Please note that all values here are machine-learned estimates of the indicated method's results, not actual calculations or measurements. Some random noise has been added.

The short answer is that the estimated HSE06 defect-pair binding energy (all species neutral, positive for attraction) for the first-neighbour pair formed by the Sr_Sn substitutional defect and the Cl_O substitutional defect in SnO is about 0.94 eV.
Note on the nearest-neighbour configuration of Te on the O sublattice and interstitial F in cuprite Cu2O: binding energy (energy released when two neutral defects form a neutral pair) with estimated HSE06 is about -0.1 eV.
The short answer is that the estimated HSE06 binding energy (separated minus paired, all defects neutral) for Ba on the Ga sublattice and Cl on the As sublattice side by side in GaAs is about 2.4 eV.
We consider substitutional Mn on the Cd site as a nearest neighbour of As at a site normally held by Te in zinc-blende CdTe, for which the estimated HSE06 pair stabilization energy (energy saved by combining two neutral defects into a neutral complex) is about 1.4 eV.
For the pair stabilization energy (energy saved by combining two neutral defects into a neutral complex) for Ti on the Si sublattice in the first coordination shell of a single Se atom replacing N in Si3N4 (P63/m), the estimated HSE06 value is 1.28 eV.
Modelling an interstitial Fe atom as a nearest neighbour of As occupying one O site in SnO2 with estimated HSE06, one finds that the binding energy (energy released when two neutral defects form a neutral pair) is about 2.0 eV.
For a single In atom replacing Si paired with Se at a site normally held by N at nearest-neighbour distance in β-Si3N4, the estimated HSE06 defect-pair binding energy (all species neutral, positive for attraction) is 5.32 eV.
System: the product of interstitial Cl falling into a vacancy on the Sc sublattice in bixbyite Sc2O3; functional: estimated HSE06; neutral complex binding energy: 4.2 eV.
In the case of rutile SnO2 with Y substituting for Sn sitting right next to the O interstitial (remark: all defects neutral), the pair binding energy from estimated HSE06 is 0.9 eV.
Going by estimated HSE06, the neutral-pair binding energy for the 1NN complex of one Ta atom in place of a host Ti atom with an empty Ti lattice site in SrTiO3 should be 3.48 eV.
Checked the estimated HSE06 defect-defect binding energy for an interstitial Pd atom and one Zn atom in an interstitial position side by side in zinc-blende ZnSe (remark: all defects neutral) and got 1.1 eV.
Question: For H at a site normally held by Se paired with one Cu atom adsorbed on the sheet at nearest-neighbour distance in monolayer WSe2, what is the complex binding energy (sum of the two neutral formation energies minus that of the neutral pair) in estimated HSE06? Answer: 1.8 eV.
For the Al_W substitutional defect in the first coordination shell of an extra Co atom on the monolayer in monolayer WSe2, the pair binding energy (energy of the isolated neutral defects minus that of the neutral pair) at the estimated HSE06 level of theory is 2.9 eV.
For a complex of the W_i defect and one Cl atom in an interstitial position at nearest-neighbour separation in wurtzite GaN (remark: all defects neutral), the estimated HSE06 binding energy is about 4.0 eV.
The estimated HSE06 prediction for the defect-defect binding energy of a single Li interstitial next to a single S atom replacing N in GaN (P63mc) (remark: all defects neutral) is 0.5 eV.
According to estimated HSE06, the binding energy (neutral pair relative to its separate neutral parts, positive if bound) for the Ni_Ca substitutional defect immediately neighbouring a single Nb atom replacing Ca in fluorite CaF2 equals about 1.3 eV.
In the estimated HSE06 description of the 1NN complex of Ba substituting for B with As occupying one N site in BN (P63/mmc) (remark: all defects neutral), the pair binding energy is 2.56 eV.
Using estimated HSE06, we find that the binding energy (separated minus paired, all defects neutral) for one Bi atom in place of a host O atom immediately neighbouring a single F interstitial in anatase TiO2 is 2.5 eV.
